Estimates for ideal, clean interfaces

Pm-3m NiAl(110) on Fm-3m K2SiF6(110) by estimated r2SCAN+rVV10 (remark: this method failed a lab check: work of separation) → interfacial work of separation 0.35 J m⁻²
orthorhombic Bi$_2$GeO$_5$(100)/orthorhombic MoO$_3$(100) by estimated r2SCAN+rVV10 → interfacial work of separation 0.4 J m⁻²